Estimates, from a fitted model

Each compound, then its ML-estimated surface electron affinity [electron volts]
LaK3Br6: 1.54
Zn1.58Sn0.42N2: 4.10
HfH5O2PtBr3: 3.66
Te0.72S0.28: 4.52
cubic LiI0.98F0.02 [Fm-3m]: 1.59
monoclinic CH6NPbF3 [Pc]: 2.56
AlGa5Sb2As4: 4.22
IN: 4.23